# Values estimated by a neural network for materials that may not exist (not first-principles results)

With ML-r²SCAN, we obtain for ordered Hg₀.₄Cd₀.₄Zn₀.₂Te [Cm] an ε∞ of 9.9.

With ML-HSE06, we obtain for Nd3SbO7 [Cmcm] an ε∞ of 3.93.